Machine-learning estimates, not calculations

Compound; Space group; System; Functional; Result
monoclinic HfO2; -; Be on Hf's site next to In on Hf's site; ML-HSE06; binding energy (attraction positive) for Be_Hf(+1) + In_Hf(-1) → Be_Hf–In_Hf(0) 1.11 eV
wurtzite AlN; P63mc; first-neighbour pair formed by In occupying one Al site and interstitial Cr; ML-predicted HSE06; pair binding energy at total charge +2 0.07 eV
α-Al2O3; -; complex of a Zn_Al substitution and a F atom at an interstitial site; surrogate HSE06; binding energy of the neutral pair 0.74 eV
crystalline InGaZnO4, with Ga and Zn ordered in rows; -; gallium substituting for zinc beside iron in place of one indium atom; surrogate HSE06; binding energy with the Fermi level at the valence band's top -0.31 eV